Estimated by a model fitted to DFT

* I41/amd ThSiO4(100) on P-3m1 HfS2(0001): ML-predicted r2SCAN+rVV10 work of separation 0.41 J/m²